Estimates, from a fitted model

For each compound: ML-estimated direct gap E_g^d [eV]; ML-estimated energy of formation [eV per atom]; ML-estimated bandgap [eV]; ML-estimated Debye temperature θ_D [K]
Rb₂Ga₂SeS₃, 3.66 -1.24 3.2 200
BaTiN₂, 1.85 -1.48 1.6 380
MnCu4S3O12, 3.00 -1.34 3.2 340
HfO₃, 5.26 -2.87 5.0 430
TbYO3, 6.07 -3.89 5.4 450
P₀.₀₇₉N₀.₀₀₅Ge₀.₈₉₁Sn₀.₀₂₅, 0.79 0.01 0.70 330
Sn₀.₉₈Al₀.₀₂S, 1.31 -0.53 1.1 220
RbBaAsSe₄, 2.03 -1.10 2.0 150